# Output of a DFT surrogate for known or invented materials (not calculations)

| Formula | Space group | Case | Theory | Remark | Result |
|---|---|---|---|---|---|
| RbTlTe | Pnma | F on Te's site, in the growth that favours it most | ML-r²SCAN+rVV10 with HSE06 band edges | further charges may be stable | formation energy with the Fermi level at midgap 1.23 eV |
| amorphous Hf0.57Al0.26La0.17O0.697N0.725 | - | - | ML-r²SCAN+rVV10 | a learned potential made the glass | ΔE_form -2.55 eV per atom |